To the reader: each result here is what a machine-learned model estimates the named functional would give, not a calculation or measurement. Some random noise has been added.

Question: For a layer of Ir (111) on a substrate of Ru-terminated RuSi (111) with Al at 0.71 monolayer coverage sandwiched between them (remark: not checked against measurements), what is the work of adhesion (energy per area to part the interface into relaxed surfaces, leaving the impurity where the energy is lower) in ML-DFT-r2SCAN? Answer: about 3.82 J/m².
For Be at a site normally held by Si at the interface between Ca and Si (110) (remark: an idealized interface), the best-site segregation energy (interface minus semiconductor interior) expected from ML-DFT-r2SCAN is about -1.50 eV.
Entry for a single H interstitial at an interface site in the Cr$_3$Ge/Ge (111) stack (remark: an idealized interface): ML-DFT-r2SCAN segregation energy (final minus initial energy as the dopant leaves the semiconductor interior for the best interface site) = -1.50 eV.
Question: For a single Mg atom replacing Si at the interface of SiGe (100) with an overlayer of C$_{49}$-TiSi$_2$ (C49) (remark: an idealized interface), what is the dopant segregation energy in ML-DFT-r2SCAN? Answer: -1.6 eV.
The ML-DFT-HSE06 binding energy (positive = bound) for neutral defects for Cd on Ge's site next to Ni on Ge's site in diamond-cubic Ge (Fd-3m) is 0.9 eV.
Our ML-DFT-r2SCAN estimate of the dopant segregation energy (best interface site relative to the semiconductor interior, negative if the interface is preferred) for Ga on a host lattice site at the boundary between Ge (111) and a film of NbB (relaxed from COD 1511254) (remark: an idealized interface) is about -0.1 eV.
Checked the ML-DFT-HSE06 binding energy of the complex (neutral pair from neutral constituents, positive means attraction) for the Mg_Ge–Ba_Ge complex in zinc-blende SiGe (ordered alloy phase) and got 2.1 eV.
In the ML-DFT-HSE06 description of a fluorine–barium defect pair (F<sub>N</sub>–Ba<sub>Ga</sub>) in GaN (gallium nitride), the complex binding energy for neutral pair from neutral constituents (positive means attraction) is 4.27 eV.
Density functional theory with ML-r2SCAN+rVV10 puts the relaxed separation energy per unit area for Mg (0001) deposited over F impurities at 7.0e14 cm⁻² on W-terminated W$_2$B (001) (remark: this method has passed no lab check, and failed one on pairs that react) at about 2.40 J/m².
